Crystal; Functional; Remark; Electron barrier [eV]
a-LaO1.09N0.27/InGaAs2 stack; ML-r2SCAN with hybrid band edges, after melting in r2SCAN; this method failed a lab check; 1.89
a-BeO/Ge7Sn stack; ML-r2SCAN with hybrid band edges; "a learned potential made the glass; this method failed a lab check"; 4.45